A fitted model's guesses for materials that may not exist (not first-principles results):

Calculations on Mg incorporated on the Ti sublattice (Mg_Ti) in Ba4O10PdTi2 (Cmce) with ML-r2SCAN with HSE06 band edges (remark: further charges may be stable) yield an acceptor level (-/0) above E_v of 0.71 eV. With ML-DD-RSH-CAM, we obtain for S incorporated on the P sublattice (S_P) in Fe2P4SnZn (I-4) (remark: further charges may be stable) an acceptor level (-/0) above E_v of 1.35 eV.